# Machine-learning estimates for materials that may not exist

We ran ML-r2SCAN+rVV10 on a neutral N vacancy in La4Pr2MgZn2N9 (P3m1) (N-rich) and found that its defect formation energy is -0.5 eV.
We ran ML-r²SCAN on a neutral N vacancy in Sr4P6N12O (P21/c) (N-rich) and found that its defect formation energy is 3.3 eV.
We ran ML-r2SCAN+rVV10 on a neutral phosphorus-site vacancy in AgGaP2Se6 (P-31c) (μ_P at the P-rich limit) and found that its defect formation energy is 2.0 eV.
When a neutral O vacancy in Ag4Ir4O13 (F-43m) (O-rich) is calculated with ML-r²SCAN, the defect formation energy is 0.4 eV.
When a neutral sulfur-site vacancy in Sc2CrGeS3 (Cm) (μ_S at the S-rich limit) is calculated with ML-r2SCAN+rVV10, the defect formation energy is 3.8 eV.
We ran ML-r²SCAN on a neutral Si vacancy in EuSi2O2N2 (P1) (Si-rich) and found that its defect formation energy is 3.6 eV.
When a neutral Sc vacancy in ScPdGa (Pnma) (Sc-rich) is calculated with ML-r²SCAN, the defect formation energy is 3.0 eV.
When a neutral platinum-site vacancy in PtTe2 (R-3m) (μ_Pt at the Pt-rich limit) is calculated with ML-r²SCAN, the defect formation energy is 2.5 eV.
We ran ML-r²SCAN on a neutral calcium-site vacancy in CaRh2Si2 (I4/mmm) (μ_Ca at the Ca-rich limit) and found that its defect formation energy is 3.6 eV.
When a neutral nitrogen-site vacancy in Hf2CN (P4/mmm) (μ_N at the N-rich limit) is calculated with ML-r²SCAN, the defect formation energy is 3.6 eV.
When a neutral Hf vacancy in Hf6PtBi (Pm-3) (Hf-rich) is calculated with ML-r²SCAN, the defect formation energy is 1.8 eV.
When a neutral oxygen-site vacancy in Ba3CuSn4O12 (Pmmm) (μ_O at the O-rich limit) is calculated with ML-r²SCAN, the defect formation energy is 3.7 eV.
When a neutral Mo vacancy in TcMo2Te4 (P-1) (Mo-rich) is calculated with ML-r2SCAN+rVV10, the defect formation energy is 2.4 eV.
When a neutral lithium-site vacancy in LiCa2Si2 (C2/m) (μ_Li at the Li-rich limit) is calculated with ML-r²SCAN, the defect formation energy is 1.2 eV.
We ran ML-r²SCAN on a neutral aluminum-site vacancy in Y3AlTeRu2 (P4/nmm) (μ_Al at the Al-rich limit) and found that its defect formation energy is 3.0 eV.
We ran ML-r²SCAN on a neutral oxygen-site vacancy in Sc7ZrB24O48 (P1) (μ_O at the O-rich limit) and found that its defect formation energy is 5.7 eV.